A fitted model's guesses for known or invented materials (not calculations)

Crystal, Space group, System, Method, Remark, Result
amorphous Ti57Lu29Nb14 oxide, -, -, ML-DFT-r2SCAN, a learned potential made the glass, static dielectric constant ε0 23.9
N2 Se3 Tm4, "C2/m, monoclinic", "neutral V_Se defect, selenium-rich environment", ML-DFT-r2SCAN, -, E_f 4.58 eV